Surrogate-model predictions for possibly hypothetical materials (not simulated directly).

cubic PdCr2S4 (space group No. 227)
functional: ML-r²SCAN
magnetisation: 0.465 T

amorphous Ti37Sb19Te30S14
functional: ML-r²SCAN+rVV10
remark: a learned potential made the glass
mean bond length: 2.676 Å

tetragonal HfTi2AlN (space group No. 123)
functional: ML-r²SCAN
colour CIELAB (L*): 76.3

cubic HZn4GaS8 (space group No. 216)
functional: ML-r²SCAN
reflectance below the gap: 0.183

Mg3Cu2Ni (space group Amm2)
functional: ML-r²SCAN
universal anisotropy index: 1.32

orthorhombic Y3NbO7 (space group No. 62), at a temperature of 300 K
functional: ML-r²SCAN
frequency below which heat is carried (50%): 65.5 cm-1

tetragonal YLaAl6 (space group No. 123)
functional: ML-r²SCAN
reflectance (450 nm): 65.9 %

orthorhombic YRh2Mn (space group No. 63)
functional: ML-r²SCAN
sunlight absorbed by an opaque piece: 41.0 %

TiRh2Pb3O8 (space group R-3)
functional: ML-r²SCAN
transverse sound speed: 1.97 km/s

CuS(0001) covered by SrPd5(0001), lattice match 2
functional: ML-r²SCAN+rVV10
contact potential: 1.12 eV

rhombohedral ordered GeTe0.5Se0.5 (space group No. 160), H_i defect, in the growth limit that most favours this defect
functional: ML-r²SCAN+rVV10 with HSE06 band edges
remark: further charges may be stable
formation energy with Fermi level at valence band top (charge -1): 0.98 eV

monoclinic CsP2 (space group No. 12)
functional: ML-r²SCAN shifted to the HSE06 gap
refractive index at long wavelengths: 2.40